Machine-learning estimates, not calculations

Formula  System  Functional  Result
BN  +3 state of interstitial Bi atoms, hexagonal  ML-estimated r2SCAN  kinetic barrier to long-range diffusion 0.73 eV
Al2O3  W substituting Al and migrating via a Al vacancy with charge 0, corundum  ML-estimated r2SCAN  activation energy for migration 3.01 eV